Output of a DFT surrogate for known or invented materials (not simulated directly)

At the ML-r²SCAN level, Fe2Ge4B4Mo3 (P-3m1) shows a dip reflectivity R_dip of 47.9 %.
At the ML-r²SCAN level, NiRh2Sb3 (P21/m) shows a dip reflectivity R_dip of 43.1 %.
According to ML-r²SCAN, lutetium zinc arsenide (LuZnAs2) (P4/nmm) has a dip reflectivity R_dip of 37.4 %.
According to ML-r²SCAN, zirconium zinc oxide (Zr6Zn6O) (Fd-3m) has a dip reflectivity R_dip of 46.8 %.
At the ML-r²SCAN level, the V-Ni-Rh-Zn compound VNiRhZn (P4mm) shows a dip reflectivity R_dip of 52.5 %.
At the ML-r²SCAN level, calcium gallium nitride (Ca2GaN2) (Cmcm) shows a dip reflectivity R_dip of 14.0 %.
At the ML-r²SCAN level, scandium copper selenide (Sc6CuSe2) (P-62m) shows a dip reflectivity R_dip of 35.7 %.
At the ML-r²SCAN level, the Y-Pd-In compound YPd2In (Pmma) shows a dip reflectivity R_dip of 46.3 %.